A fitted model's guesses for possibly hypothetical materials.

Calculations on a Ge-on-Sc antisite defect (Ge(Sc)) in tetragonal AgScGeS4 [I-4, No. 82] with ML-r²SCAN with HSE06 band edges (remark: further charges may be stable) yield an E(+/0) - E_VBM of 1.48 eV.